Crystal & Symmetry & Functional & Result \\
\hline
La2Y9Ga18Ge9 & P-62m & ML-r²SCAN & mean linear thermal expansion at 300 K 14.9 ppm/K \\
Ca2Nb2Ni3As5 & R-3m & ML-r2SCAN, quasi-harmonic to first order & mean linear thermal expansion at 300 K by r2SCAN 12.3 10⁻⁶/K \\
Co5Pt4Ge & P4/m & ML-r²SCAN & mean linear thermal expansion at 300 K 12.0 ppm/K \\
Cd3ZnTe4 & I-42m & ML-r2SCAN, quasi-harmonic to first order & mean linear thermal expansion at 300 K by r2SCAN 6.6 10⁻⁶/K \\
InAl11O17 & P63/mmc & ML-r2SCAN, quasi-harmonic to first order & mean linear thermal expansion at 300 K by r2SCAN 5.3 10⁻⁶/K \\
Sc3TiBeCoNiO10 & C2/m & ML-r2SCAN, quasi-harmonic to first order & mean linear thermal expansion at 300 K by r2SCAN 6.7 10⁻⁶/K \\
Ga3Co & Fm-3m & ML-r²SCAN & mean linear thermal expansion at 300 K 19.3 ppm/K \\
Zn3Ru13O20 & P-62c & ML-r²SCAN & mean linear thermal expansion at 300 K 5.3 ppm/K \\
Ga2Cu2BiAsP2Se8 & P-1 & ML-r²SCAN & mean linear thermal expansion at 300 K 13.9 ppm/K \\
MgGe2B12 & C2/m & ML-r2SCAN, quasi-harmonic to first order & mean linear thermal expansion at 300 K by r2SCAN 4.2 10⁻⁶/K \\
HfC & Fm-3m & ML-r2SCAN, quasi-harmonic to first order & mean linear thermal expansion at 300 K by r2SCAN 5.4 10⁻⁶/K \\
Na3ZnB5O10 & P-1 & ML-r2SCAN, quasi-harmonic to first order & mean linear thermal expansion at 300 K by r2SCAN 13.2 10⁻⁶/K \\